Estimates, from a fitted model

compound | ML-estimated melting temperature T_m [K]
ErSi3 | 1396
RbLi3Eu2S5 | 1344
F2Se | 380
CsLaSe3Zn | 1405
CaSi3 | 1229
monoclinic As2Mn3S8 (P21/c) | 991
Rb2CuP | 940
AlCuF4 | 982
AgSi | 952
orthorhombic I2OPt2 (Pnma) | 944
La2Sn | 1815
MgP2 | 1277
SbSe3Tl3 | 624
tetragonal Pb8Rh9Y26 (P4/mbm) | 1408
Hf2Nb | 2064
As2Cs2O6Pb | 990
As9Fe2 | 1075
InCl3 (indium(III) chloride) | 681
RbTiC3SeN2 | 861
cubic AlSr (Pm-3m) | 1140
Bi3CeCl6Se3 | 829
LaPb | 1650
FeSiAg2Se4 | 1031
NbBe2 | 2206